Surrogate-model predictions

1. monoclinic HfO2, P_Hf-Ti_Hf complex: ML-predicted HSE06 neutral binding energy 1.01 eV
2. wurtzite AlN, 1NN complex of Hf at a site normally held by Al with the Sr_Al substitutional defect: ML-predicted HSE06 charge-neutral pair binding energy 4.39 eV
3. 4H-SiC (P63mc), Cl on C's site next to O on C's site: ML-predicted HSE06 energy lowering upon pairing, Cl_C(+2) + O_C(+1) → Cl_C–O_C(+3) 0.76 eV
4. beta-Ga2O3 (C2/m), Sr on Ga's site next to interstitial H: surrogate HSE06 energy released by the reaction Sr_Ga(0) + H_i(+1) → Sr_Ga–H_i(+1) 0.47 eV
5. sapphire (Al2O3), substitutional O on the Al site with an extra Na atom between lattice sites as its nearest neighbour: ML-HSE06 binding energy (positive if they attract) (O_Al(-4) + Na_i(+1) → O_Al–Na_i(-3)) 3.25 eV
6. diamond, N occupying one C site and substitutional Ca on the C site on neighbouring sites: ML-HSE06 fixed-charge binding energy for Ca_C(-2) + N_C(+1) → Ca_C–N_C(-1) 5.08 eV
7. zinc-blende GaAs, nearest-neighbour configuration of I at a site normally held by As and an extra C atom between lattice sites: ML-HSE06 binding energy with the Fermi level at mid-gap 0.6 eV
8. α-quartz SiO2 (P3221), nearest-neighbour pair of the Cu_i defect and Cu at an interstitial site: ML-HSE06 E_B (neutral) 3.8 eV
9. diamond cubic Si (Fd-3m), Sn on Si's site next to interstitial vanadium (V, which isn't a vacancy): ML-estimated HSE06 hybrid DFT binding energy of the complex (Fermi energy at mid-gap, energy released on pairing) 0.17 eV
10. rutile GeO2, As on Ge's site next to Nb on Ge's site: estimated HSE06 pair binding energy (As_Ge(-1) + Nb_Ge(+1) → As_Ge–Nb_Ge(0)) 1 eV
11. h-BN (P63/mmc), Sn replacing a B atom paired with Ta at a B site: ML-estimated HSE06 binding energy (positive if they attract) (Sn_B(+1) + Ta_B(0) → Sn_B–Ta_B(+1)) 1.27 eV